Estimated by a model fitted to DFT

rock-salt MgO, Li_Mg–C_Mg
functional: estimated DFT-HSE06
E_b for n-type limit, E_F = E_c (> 0 is attractive): -0.46 eV